A fitted model's guesses (not first-principles results).

Compound  Space group  Theory  Remark  Result
NaAg2AsS4  Aea2  ML-r2SCAN+rVV10  without LO-TO splitting  highest-frequency Γ mode without LO–TO splitting 407 cm⁻¹
Cs6NiSn2S8  P1  ML-r2SCAN+rVV10  -  mh 20 m0
2H delafossite cuprous chromite  -  ML-HSE06  -  ε∞ 5.6
La5Si3 on 4H-SiC(0001)  -  ML-r2SCAN  -  interface energy per unit area 1.5 J m-2
non-crystalline Ge0.07As0.38Se0.55  -  an ML model of a learned potential  -  density ρ 4.2 g/cm³
Al2Ni7Ag2  Imm2, no. 44  ML-r2SCAN  -  free-carrier plasma frequency 4.0 eV
Al2CrMn(100) slab  P42/mnm, no. 136  ML-r2SCAN  -  work function φ 4.3 eV
Fm-3m LiF(100) on P21/m PbTi3O7(001)  -  ML-r2SCAN+rVV10 with HSE06 band edges  -  valence band offset Ev(film) − Ev(substrate) -3.4 eV